CuZnW₂O₈ (copper zinc tungsten oxide) in P1 by ML-r2SCAN → electron band mass 10.3 m0
Ca₂AlSbTe₅ in Pmm2 by ML-r2SCAN+rVV10 → electron band mass 0.31 m0
SrAg₂TiS₄ (strontium silver titanium sulfide) in I4̄m2 by ML-r2SCAN+rVV10 → electron band mass 1.16 m0
CsCdBr3 in P63/mmc by ML-r2SCAN+rVV10 → electron band mass 0.38 m0